Surrogate-model predictions

- monoclinic HfO2 in P21/c, Ta_Hf-Co_i pair: ML-HSE06 pair binding energy at total charge +2 -0.13 eV